Predictions of a model fitted to DFT (not simulated directly)

Calculations on ScSnF7 (space group P21/c) (at 300 K) with ML-r2SCAN meta-GGA yield a C_v-weighted anharmonic phonon linewidth as % of frequency of 3.58.
Calculations on BeNb2O6 (beryllium niobium oxide) (space group P321) (at 300 kelvin) with ML-r2SCAN+U yield a C_v-weighted anharmonic phonon linewidth as % of frequency of 2.70.
Calculations on Fr4IrO4 (francium iridium oxide) (space group C2/m) (at 300 kelvin) with ML-r2SCAN meta-GGA yield a C_v-weighted anharmonic phonon linewidth as % of frequency of 5.24.
With ML-r2SCAN meta-GGA, we obtain for Rb2InSbP2S8 (space group P1) (at 300 kelvin) a C_v-weighted anharmonic phonon linewidth as % of frequency of 5.96.
Calculations on ordered CdSi0.5Ge0.5P2 (space group Cmmm) (at 300 kelvin) with ML-r2SCAN meta-GGA yield a C_v-weighted anharmonic phonon linewidth as % of frequency of 1.31.
With ML-r2SCAN meta-GGA, we obtain for Ba9Li6MgO16 (barium lithium magnesium oxide) (space group Cmcm) (at 300 kelvin) a C_v-weighted anharmonic phonon linewidth as % of frequency of 5.81.
Calculations on NaNb3O8 (sodium niobium oxide) (space group Cmcm) (at 300 kelvin) with ML-r2SCAN meta-GGA yield a C_v-weighted anharmonic phonon linewidth as % of frequency of 3.88.
Calculations on Rb13HW4C3O20 (space group P-1) (at 300 K) with ML-r2SCAN meta-GGA yield a C_v-weighted anharmonic phonon linewidth as % of frequency of 7.15.